Machine-learning estimates for possibly hypothetical materials

With ML-PBEsol with spin–orbit coupling, we obtain for RhCaAs (space group P-62m, No. 189) an intrinsic resistivity at 300 K of 53 μΩ·cm.
With ML-DFT-r2SCAN, we obtain for Cu3BaGe2 (space group P6/mmm, No. 191) a ΔEf of -0.14 eV per atom.
Calculations on the (100) facet of AlRa3N3 (space group P4/mmm, No. 123) with ML-DFT-r2SCAN yield a surface energy σ of 0.34 J m-2.
With ML-HSE06 with spin–orbit coupling, we obtain for In0.9375Ga0.0625As/In0.0625Ga0.9375As0.3125Sb0.6875 on GaAs(001) (remark: this method failed a lab check) a valence band step from In0.0625Ga0.9375As0.3125Sb0.6875 to In0.9375Ga0.0625As of -0.55 eV.
Calculations on ordered HgSe0.2S0.8 (space group R3m, No. 160) with ML-r²SCAN+rVV10 yield a compression modulus of 58 GPa.
With ML-r²SCAN+rVV10, we obtain for amorphous Sb38Ga13Te49 (remark: a learned potential made the glass) an elastic modulus of 24.3 GPa.
With ML-r²SCAN with HSE06's shift, we obtain for Si19S57Se24 glass (remark: a learned potential made the glass; this method failed a lab check) an estimated band gap energy by the Tauc method of 2.19 eV.
With ML-r²SCAN+rVV10 with HSE06 band edges, we obtain for antisite Te on the S sublattice (TeS) in Sb2TeS2 (space group R3m, No. 160) (at the allowed chemical potentials that minimize its formation energy) (remark: further charges may be stable) a defect formation energy E^f for a mid-gap Fermi level of 0.02 eV.
With ML-r²SCAN+U, we obtain for Cs3Mo10N30 (space group C2/m) an estimated E_gap of 0.00 eV.
Calculations on RhInO3 (space group P6_3/mmc, No. 194) with ML-DFT-r2SCAN yield an electronic contribution to the dielectric constant of 6.57.
Calculations on the (101) facet of Zn5Al2P4Se2S8 (space group Pm, No. 6) with ML-r²SCAN+rVV10 yield an ionisation energy of 5.78 eV.
With ML-HSE06 with spin–orbit coupling, we obtain for a Ga0.8125Al0.1875P/In0.125Ga0.875As0.6875Sb0.3125 heterostructure, strained to InP (001) (remark: this method failed a lab check) a valence band step from In0.125Ga0.875As0.6875Sb0.3125 to Al0.1875Ga0.8125P of -0.45 eV.